amorphous Hf0.9Al0.1O1.19N0.51 on GaN | ML-r²SCAN with hybrid band edges (remark: a learned potential made the glass; this method failed a lab check) | conduction-band offset (Hf₀.₉Al₀.₁O₁.₁₉N₀.₅₁ minus GaN) 1.17 eV
a-PrYO₃/GaN | ML-r²SCAN with hybrid band edges (remark: a learned potential made the glass; this method failed a lab check; 4f levels left out) | conduction-band offset (PrYO₃ minus GaN) 1.44 eV
a-SiO₁.₂₂N₀.₅₂/AlGaAs₂ | ML-r²SCAN with hybrid band edges (remark: a learned potential made the glass; this method failed a lab check) | conduction-band offset (Si₁O₁.₂₂N₀.₅₂ minus AlGaAs₂) 2.47 eV
a-LaAlO₃/monolayer WS₂ | ML-r²SCAN with hybrid band edges (remark: a learned potential made the glass; this method failed a lab check) | conduction-band offset (LaAlO₃ minus WS₂) 3.03 eV